# Approximate values from a learned model for possibly hypothetical materials (not calculations)

ML-r2SCAN run on RbTbCr₂O₈ (space group No. 19) finished: effective mass (holes) = 11.6 m₀
ML-r2SCAN+rVV10, averaged at 300 K run on Mg₂CdSe₃ (space group No. 9) finished: mean hole effective mass mh* = 1.20 m₀
ML-r2SCAN+U run on Zn₂MnGeO₆ (space group No. 4) finished: effective mass (holes) = 4.3 m₀
ML-r2SCAN+U run on Cr₄NbW₂O₁₄ (space group No. 102) finished: effective mass (holes) = 3.7 m₀
ML-r2SCAN run on Mg3P2As4 (space group C2/c) finished: effective mass (holes) = 0.57 m₀
ML-r2SCAN run on CsFePd₃O₈ (space group No. 8) finished: effective mass (holes) = 7.5 m₀
ML-r2SCAN run on RbKBa₅Nb₈O₂₆ (space group No. 123) finished: effective mass (holes) = 2.86 m₀
ML-r2SCAN run on CaBi15Ti12O48 (space group P1) finished: effective mass (holes) = 3.7 m₀
ML-r2SCAN+rVV10 run on Na₅Zr₃NpAg₃Cl₂₄ (space group No. 12) finished: effective mass (holes) = 6.3 m₀
ML-r2SCAN run on Na19Al5Sb2S2O28 (space group R-3) finished: effective mass (holes) = 19.9 m₀
ML-r2SCAN+rVV10 run on ZnTi₂O₄·4H₂O (space group No. 152) finished: effective mass (holes) = 6.6 m₀
ML-r2SCAN+rVV10 run on PbSe₆Br₂ (space group No. 2) finished: effective mass (holes) = 1.18 m₀
ML-r2SCAN run on Ca₄Mg₄Te₆SeS (space group No. 31) finished: effective mass (holes) = 0.75 m₀
ML-r2SCAN run on Sr₂LaSbO₆ (space group No. 14) finished: effective mass (holes) = 4.6 m₀
ML-r2SCAN run on BaGa₁₂O₁₉ (barium hexagallate) (space group No. 186) finished: effective mass (holes) = 4.1 m₀
ML-r2SCAN run on K₂PaTaO₆ (space group No. 99) finished: effective mass (holes) = 1.76 m₀
ML-r2SCAN+rVV10 run on Ag₁₆Ge₈Te₇Se₁₄SO₂ (space group No. 36) finished: effective mass (holes) = 1.19 m₀
ML-r2SCAN+rVV10 run on CsBeCl3 (space group C2/m) finished: effective mass (holes) = 5.5 m₀
ML-r2SCAN+rVV10 run on Rb₂Ta₆Nb₃TlO₂₄ (space group No. 12) finished: effective mass (holes) = 5.6 m₀
ML-r2SCAN+rVV10 run on RbTl3Br4 (space group Cmmm) finished: effective mass (holes) = 0.50 m₀
ML-r2SCAN+rVV10 run on Sr₃As₄ (space group No. 43) finished: effective mass (holes) = 1.44 m₀
ML-r2SCAN+rVV10 run on Ba2CaAs2 (space group Ibam) finished: effective mass (holes) = 0.57 m₀
ML-r2SCAN+U+rVV10 run on MgNiP₂O₇ (space group No. 8) finished: effective mass (holes) = 6.8 m₀
ML-r2SCAN+U run on TiHPO₄·H₂O (space group No. 148) finished: effective mass (holes) = 5.5 m₀
ML-r2SCAN run on Ba₂CuTeO₆ (space group No. 139) finished: effective mass (holes) = 1.81 m₀
ML-r2SCAN+rVV10 run on Fr₂K₅O₂Cl₃ (space group No. 139) finished: effective mass (holes) = 1.74 m₀
ML-r2SCAN+rVV10 run on C₉H₈Cl₃TaO₂ (space group No. 2) finished: effective mass (holes) = 8.0 m₀
ML-r2SCAN+U+rVV10 run on Rb₃PuCl₆ (space group No. 14) finished: effective mass (holes) = 48 m₀
ML-r2SCAN+rVV10 run on NaH₂₅C₂₇N₆O₁₆ (space group No. 8) finished: effective mass (holes) = 12.5 m₀
ML-r2SCAN+U run on La₃Ce₂U₅Cl₁₀O₁₀ (space group No. 99) finished: effective mass (holes) = 13.8 m₀
ML-r2SCAN+rVV10 run on ZnLa₂Te₂S₂ (space group No. 5) finished: effective mass (holes) = 0.60 m₀
ML-r2SCAN+U+rVV10 run on FeV5O15 (space group P1) finished: effective mass (holes) = 9.4 m₀